# Properties predicted by machine learning for known or invented materials (not calculations)

With ML-HSE06, we obtain for BeCl$_4$Rb$_2$ (P2$_1$/m) an estimated band gap of 6.91 eV.